Estimates, from a fitted model

# ML-estimated shear modulus [GPa]; ML-estimated heat of formation [eV/atom]; ML-estimated bulk modulus [gigapascals]
Mg₂Si₀.₃₆₇₅Sn₀.₅Bi₀.₀₁Ge₀.₁₂₂₅ = 39.0, -0.27, 48
Cr₃B₂ = 191, -0.38, 270
Ag3CrF6 = 12.5, -1.9, 55
Cu₂Ga₀.₁₂Ge₀.₈₈Se₃ = 22.0, -0.32, 48
Ag0.86Ge0.14 = 25.8, 0.02, 100
Ga₆P = 35.9, -0.13, 59
CsCoFe₃F₉ = 29.6, -2.6, 72
cubic NiPb₂ (Fm3̄m, cubic) = 23.8, -0.02, 72